Properties predicted by machine learning for known or invented materials:

With ML-r2SCAN, we obtain for Dy6Zr9Al3Pd23 [Fm-3m] an unscreened plasma frequency of 2.26 eV.
With ML-r2SCAN, we obtain for orthorhombic V6GaC4 [Cmcm] an unscreened plasma frequency of 2.65 eV.
Calculations on cubic Co3Ni [Pm-3m] with ML-r2SCAN, from the Fermi surface yield a ⟨ωp⟩ of 7.28 eV.
With ML-r2SCAN, we obtain for monoclinic La9Mg22Ga3Si12Pd12 [C2] an unscreened plasma frequency of 2.20 eV.
Calculations on monoclinic Zr6V6Tc6MoPd2 [P2] with ML-r2SCAN yield an unscreened plasma frequency of 3.00 eV.
With ML-r2SCAN, we obtain for YMg3Au4 [P4/mmm] an unscreened plasma frequency of 6.66 eV.
With ML-r2SCAN, we obtain for Hf6CrSi2 [P-62m] an unscreened plasma frequency of 2.28 eV.
With ML-r2SCAN, we obtain for W2Mo2C3 [C2/m] an unscreened plasma frequency ωp from the r²SCAN functional of 4.62 eV.
With ML-r2SCAN, we obtain for monoclinic Ba2GaSi4Ge2Rh [Cm] an unscreened plasma frequency of 3.45 eV.
With ML-r2SCAN, we obtain for tetragonal Au5Ge4Rh [P4/mmm] an unscreened plasma frequency of 6.58 eV.
Calculations on tetragonal MnZn2Ge2 [P4/nmm] with ML-r2SCAN yield an unscreened plasma frequency of 4.70 eV.
Calculations on La2Co3Sb [R-3m] with ML-r2SCAN yield an unscreened plasma frequency of 2.60 eV.
Calculations on orthorhombic Y3ScCu2 [Pmc21] with ML-r2SCAN yield an unscreened plasma frequency of 1.93 eV.
With ML-r2SCAN, we obtain for tetragonal Sc2Mn7Co7Si5C3 [I4/mcm] an unscreened plasma frequency of 1.59 eV.
With ML-r2SCAN, we obtain for NdMn10Al6Si4 [Amm2] an unscreened plasma frequency of 1.60 eV.
Calculations on hexagonal Pt3Sn [P63/mmc] with ML-r2SCAN yield an unscreened plasma frequency of 2.79 eV.
With ML-r2SCAN, we obtain for Co4InAs3 [Imm2] an unscreened plasma frequency of 2.45 eV.
With ML-r2SCAN, we obtain for tetragonal Y2Rh2In [P4/mbm] an unscreened plasma frequency of 3.57 eV.
With ML-r2SCAN, we obtain for orthorhombic FeCo2Pt2 [Ama2] an unscreened plasma frequency of 5.32 eV.
Calculations on MnNb5CrPdAu [Fm-3m] with ML-r2SCAN yield an unscreened plasma frequency of 3.51 eV.
Calculations on monoclinic Mn16Nb6FeCo [Pm] with ML-r2SCAN yield an unscreened plasma frequency of 1.40 eV.
With ML-r2SCAN, we obtain for tetragonal Ba2Zn3Ga4Sn [P-4m2] an unscreened plasma frequency of 4.26 eV.
With ML-r2SCAN, we obtain for ThRu2Si2 [I4/mmm] an unscreened plasma frequency of 4.56 eV.
Calculations on orthorhombic CaGaSb [Cmcm] with ML-r2SCAN+rVV10 yield an unscreened plasma frequency of 0.93 eV.
Calculations on tetragonal Au2Zn9Al [P4/mmm] with ML-r2SCAN yield an unscreened plasma frequency of 8.28 eV.
With ML-r2SCAN, we obtain for orthorhombic MgTa2Al5PdPt3 [Cmmm] an unscreened plasma frequency of 4.03 eV.
Calculations on hexagonal HfMn6GaSn5 [P-6m2] with ML-r2SCAN yield an unscreened plasma frequency of 2.79 eV.
Calculations on hexagonal Ca2Rh12Si7 [P-6] with ML-r2SCAN yield an unscreened plasma frequency of 2.11 eV.
Calculations on rhombohedral Er2Rh3Ge [R-3m] with ML-r2SCAN yield an unscreened plasma frequency of 4.51 eV.
Calculations on Sc6Co5Rh [Cmmm] with ML-r2SCAN yield an unscreened plasma frequency of 3.65 eV.
Calculations on SmMnAlGe [Cmcm] with ML-r2SCAN yield an unscreened plasma frequency of 2.16 eV.
With ML-r2SCAN, we obtain for TiPd3Zn [C2/c] an unscreened plasma frequency of 3.23 eV.